Estimates for ideal, clean interfaces

crystal & method & remark & W$_{sep}$ [J/m²] \\
\hline
cubic LuPd(110) grown on tetragonal TaAs(001) & surrogate r2SCAN+rVV10 & - & 3.32 \\
CuAu-I-type MnPt(110) grown on cubic AlP(110) & surrogate r2SCAN+rVV10 & this method failed a lab check: work of separation & 2.07 \\
hexagonal AuSn(10$\bar{1}$1) grown on triclinic Fe$_{3}$Al$_{2}$Si$_{3}$(001) & surrogate r2SCAN+rVV10 & this method failed a lab check: work of separation & 2.71 \\
Zn(0001) on Hf-ended HfB2(0001) (aluminium diboride structure) & surrogate r2SCAN+rVV10 & this method has passed no lab check, and failed one on pairs that react & 3.13 \\